Estimates, from a fitted model

ML-estimated work function [electron-volts]
Mn(BiS2)2 = 4.72
Zr0.92Pt0.08C0.91 = 3.57
Ga2SnI8 (C2/m, no. 12) = 4.97
Ge2TeS2 = 5.32
SiO = 4.76
ZrS0.78Se1.22 = 5.27
Rb4TeAu2I6Cl8 = 5.30
NbPS4 = 5.16
RuS1.911Se0.039 = 5.01
C5Y9 = 2.96
MoAu = 4.86
GeGa = 4.45
CaCe2VF2 = 2.44
Dy0.9Y0.1 = 3.21
As2Se2S (R-3m, no. 166) = 5.22
Ba2Ru7O18 = 5.00
LiB2 = 3.52
Zn3CaGe = 3.85
Bi5O6 = 4.70
ScB6 = 5.21
Sc5Ge4 = 3.85
AgPt2 (I4/mmm, no. 139) = 5.21
La0.59Sr0.41B6 = 2.59
Ta3Si = 4.12